Calculated results with some random noise added

When C on N's site next to C on N's site in BN (F-43m) is calculated with approximate DFT-HSE06, the E_bind (C(N)^{×} + C(N)^{×} ⇌ (C(N)-C(N))^{×}, energy cost of separating the pair) is 1.06 eV.